Machine-learning estimates, not calculations

Zn (0001) on top of Y2Si2O7 (111) (thortveitite structure) by estimated r2SCAN+rVV10 (remark: this method failed a lab check: a work of adhesion's change between two substrates) → interfacial work of separation 0.6 J m⁻²
NiGe (101) on top of BaBiO3 (111) by estimated r2SCAN+rVV10 (remark: this method failed a lab check: work of separation) → interfacial work of separation 1.7 J m⁻²
Zn (0001) on top of SrSnO3 (001) (orthorhombic perovskite structure) by estimated r2SCAN+rVV10 (remark: this method failed a lab check: a work of adhesion's change between two substrates) → interfacial work of separation 1.2 J m⁻²
HfIr3 (100) on top of YP (100) by estimated r2SCAN+rVV10 → interfacial work of separation 4.5 J m⁻²
SrNb4O6 (001) on top of ScNi2 (111) by estimated r2SCAN+rVV10 → interfacial work of separation 2.4 J m⁻²
Pm-3m FeCo(110) on P4mm PbTiO3(100) by estimated r2SCAN+rVV10 (remark: this method failed a lab check: work of separation) → interfacial work of separation 1.6 J m⁻²
Li (110) on top of TiSi2 (001) (C49 structure) by estimated r2SCAN+rVV10 (remark: this method has passed no lab check, and failed one on pairs that react) → interfacial work of separation 1.8 J m⁻²
TiO2 (101) [I41/amd] on top of InNbO4 (110) by estimated r2SCAN+rVV10 → interfacial work of separation 1.2 J m⁻²
Ti3AlC2 (0001) on top of CdZnTe2 (100) [zincblende (110)] by estimated r2SCAN+rVV10 (remark: this method failed a lab check: work of separation) → interfacial work of separation 2.3 J m⁻²
Co2MnGe (111) on top of Na2O (111) by estimated r2SCAN+rVV10 (remark: this method failed a lab check: work of separation) → interfacial work of separation 1.9 J m⁻²
Rh(111) on Nb2C(0001) (anti-CdI2 structure) by estimated r2SCAN+rVV10 (remark: this method has passed no lab check, and failed one on pairs that react) → interfacial work of separation 6 J m⁻²
Ce (001) on top of TiSi (110) (FeB structure) by estimated r2SCAN+rVV10 (remark: this method has passed no lab check, and failed one on pairs that react) → interfacial work of separation 2.5 J m⁻²